* AuScGeS3 in Cmcm, T = 300 K: ML-r²SCAN lattice thermal conductivity κ_pure of isotopically pure material 1.94 W/m·K
* La3IrZn3 in C2/m: ML-r²SCAN predicted band gap 0.00 eV
* Fm-3m Au(100) on P42/mnm SnO2(100), fit 2: ML-r2SCAN+rVV10 (remark: this method failed a lab check) work of separation (WoS) 0.82 J/m2
* CeNiB12 in F-43m, neutral Ni vacancy, Ni-rich chemical potentials: ML-r²SCAN E_form 1.41 eV
* ScCu2Zn4 in I4/mmm: ML-r²SCAN Drude plasma energy ħΩ_p 5.09 eV
* film of La3Sn7 on β-Ga2O3 (001): ML-r2SCAN with HSE06 band edges (remark: this method failed a lab check) Schottky barrier Φn 0.10 eV
* Pt5Cu2Si in Pbam: ML-r²SCAN Drude plasma energy ħΩ_p 3.93 eV
* interface of PbTiO3 with LaGaO3, coherently strained to (001)-oriented KTa0.5Nb0.5O3: an ML model of a dielectric-dependent hybrid with spin–orbit coupling (remark: this method failed a lab check) conduction band offset of LaGaO3 with respect to PbTiO3 2.02 eV
* Ir3Zr on amorphous ZrO2: ML-r²SCAN (remark: a learned potential made the glass; this method failed a lab check) effective work function 4.39 eV
* Ir (111)/LaAlO3 (11−20): ML-r2SCAN+rVV10 with HSE06 band edges Schottky barrier Φn 2.13 eV
* Ca7Ti2Al2O15 in I-42m, (001) face: ML-r²SCAN ionisation energy 4.38 eV
* BaY2S4 in Pnma, (100) face, from the bulk band edges: ML-HSE ionisation energy 4.91 eV